- WY₇Si₈O₂₈ (P1): ML-r2SCAN κ_L (avg., isotopically pure, 300 K, r2SCAN-BTE) 5 W/(m K)
- NbK₃S₄ (C2/c), at 300 K: ML-r2SCAN lattice contribution to thermal conductivity in the isotopically pure limit 0.4 W/(m K)
- Hf12PN15 (R3), at 300 K: ML-r2SCAN lattice contribution to thermal conductivity in the isotopically pure limit 6 W/(m K)
- NbS₂Br₂ (P1̄), at 300 K: ML-r2SCAN+rVV10 lattice contribution to thermal conductivity in the isotopically pure limit 5 W/(m K)
- CaSO3 (P21/c): ML-r2SCAN κ_L (avg., isotopically pure, 300 K, r2SCAN-BTE) 3.2 W/(m K)
- NdLiS₂ (I4₁/amd), temperature: 300: ML-r2SCAN κ_L (avg., isotopically pure, 300 K, r2SCAN-BTE) 1.9 W/(m K)
- Cd₂Hg₂Te₃Se (Pmm2), at 300 K: ML-r2SCAN+rVV10 lattice contribution to thermal conductivity in the isotopically pure limit 0.6 W/(m K)
- TiSiTe₄ (Cmc2₁): ML-r2SCAN+rVV10 κ_L (avg., isotopically pure, 300 K, r2SCAN-BTE) 4 W/(m K)
- Ca₂BaI₆ (C2/m), at 300 K: ML-r2SCAN lattice contribution to thermal conductivity in the isotopically pure limit 0.6 W/(m K)
- HfTeS (P3m1), at 300 K: ML-r2SCAN+rVV10 lattice contribution to thermal conductivity in the isotopically pure limit 9 W/(m K)
- TaScLaNaO₆ (P2₁), temperature: 300: ML-r2SCAN κ_L (avg., isotopically pure, 300 K, r2SCAN-BTE) 2.9 W/(m K)
- W₃Fe₄Se₁₂S₃O₁₂ (Amm2), at 300 K: ML-r2SCAN+U lattice contribution to thermal conductivity in the isotopically pure limit 1.9 W/(m K)
- K2O2 (P-62m), at 300 K: ML-r2SCAN lattice contribution to thermal conductivity in the isotopically pure limit 2.8 W/(m K)
- InBr3 (C2/m), at 300 K: ML-r2SCAN+rVV10 lattice contribution to thermal conductivity in the isotopically pure limit 1.4 W/(m K)
- RuBi₃EuIO₈ (C2), at 300 K: ML-r2SCAN lattice contribution to thermal conductivity in the isotopically pure limit 1.4 W/(m K)
- AgGaAl4S8 (P-42m), at 300 K: ML-r2SCAN+rVV10 lattice contribution to thermal conductivity in the isotopically pure limit 4 W/(m K)